Estimated by a model fitted to DFT

Calculations on the trigonal Sb<sub>2</sub>Te(0001)/β-W(111) interface with ML-predicted r²SCAN+rVV10 yield a separation work of 3.01 J m⁻².
With ML-predicted r²SCAN+rVV10, we obtain for the trigonal SiTe<sub>2</sub>(0001)/orthorhombic AgCuS(001) interface (remark: this method failed a lab check: work of separation) a separation work of 0.82 J m⁻².
With ML-predicted r²SCAN+rVV10, we obtain for P4/nmm Ba2OTe(001) on R3m GeTe(11-20) a separation work of 0.38 J m⁻².
Calculations on the hexagonal Mo<sub>2</sub>GaC(10-12)/trigonal CaMg<sub>2</sub>N<sub>2</sub>(0001) interface with ML-predicted r²SCAN+rVV10 (remark: this method failed a lab check: work of separation) yield a separation work of 2.18 J m⁻².
Calculations on I4/mmm HfH2(112) on P4/nmm BaHI(001) with ML-predicted r²SCAN+rVV10 (remark: this method failed a lab check: work of separation) yield a separation work of 0.42 J m⁻².
Calculations on the hexagonal ScB<sub>2</sub>(11-20)/monoclinic Hf<sub>2</sub>Te(100) interface with ML-predicted r²SCAN+rVV10 yield a separation work of 2.46 J m⁻².
Calculations on the B2 TiRe(110)/hexagonal Na<sub>3</sub>As(10-10) interface with ML-predicted r²SCAN+rVV10 (remark: this method failed a lab check: work of separation) yield a separation work of 1.41 J m⁻².
Calculations on the pyrite-type CuS<sub>2</sub>(110)/cubic BP(110) interface with ML-predicted r²SCAN+rVV10 (remark: this method failed a lab check: work of separation) yield a separation work of 1.39 J m⁻².
Calculations on I-42d CuGaS2(110) on P42/nmc HfO2(100) with ML-predicted r²SCAN+rVV10 yield a separation work of 1.42 J m⁻².
With ML-predicted r²SCAN+rVV10, we obtain for the orthorhombic Nb<sub>2</sub>B<sub>3</sub>(010)/CsCl-type YbIn(110) interface a separation work of 3.09 J m⁻².
Calculations on Fm-3m PtIn2(110) on I4/mcm Zr2Ni(110) with ML-predicted r²SCAN+rVV10 yield a separation work of 2.84 J m⁻².
With ML-predicted r²SCAN+rVV10, we obtain for the AgMg(110)/N-terminated ε-TaN-type TaN(11−21) interface (remark: this method has passed no lab check, and failed one on pairs that react) an ideal work of separation (W<sub>sep</sub>) of 2.01 J m⁻².
Calculations on F-43m ScPtSb(100) on P63/mmc MoS2(0001) with ML-predicted r²SCAN+rVV10 yield a separation work of 0.58 J m⁻².
Calculations on the cubic Yb(100)/tetragonal K<sub>2</sub>MgH<sub>4</sub>(001) interface with ML-predicted r²SCAN+rVV10 (remark: this method failed a lab check: work of separation) yield a separation work of 0.45 J m⁻².
Calculations on the tetragonal AuI(001)/rhombohedral CuGaO<sub>2</sub>(01-12) interface with ML-predicted r²SCAN+rVV10 yield a separation work of 0.34 J m⁻².
With ML-predicted r²SCAN+rVV10, we obtain for the tetragonal WSi<sub>2</sub>(001)/tetragonal Mo<sub>5</sub>Si<sub>3</sub>(110) interface a separation work of 3.85 J m⁻².